Approximate values from a learned model for materials that may not exist (not first-principles results).

## Na3Al(BO3)2 (P-1)
ML-r²SCAN results
high-frequency dielectric constant: 2.37

## La2SiO4Se (Pbcm)
ML-r²SCAN results
high-frequency dielectric constant: 4.85

## RaSrMgP2 (Cmc21)
ML-r²SCAN and r²SCAN+rVV10 results
high-frequency dielectric constant: 7.31

## NaAgSc2O4 (P63/mmc)
ML-r²SCAN results
ε_elec from r2SCAN: 4.30

## CaZnOSe (R3m, #160)
ML-r²SCAN and HSE06 results
high-frequency dielectric constant: 4.56

## Mg6Be3Si2N10 (Pm, #6)
ML-HSE06 results
high-frequency dielectric constant: 4.23

## SiIF3 (Cmce, #64)
ML-r²SCAN results
ε_elec from r2SCAN: 2.31

## Y3InTe6 (C2/m, #12)
ML-r²SCAN results
high-frequency dielectric constant: 9.4

## Ni3Mo2O7 (Fmmm, #69)
ML-PBEsol+U results
high-frequency dielectric constant: 7.41

## NpS2 (Fm-3m, #225)
ML-r²SCAN and r²SCAN+rVV10 results
high-frequency dielectric constant: 9.5

## SrTiO3 (Imma, #74)
ML-r²SCAN results
ε_elec from r2SCAN: 5.69

## K4Ti3Cd2CO12 (P-42_1m, #113)
ML-HSE06 results
high-frequency dielectric constant: 2.92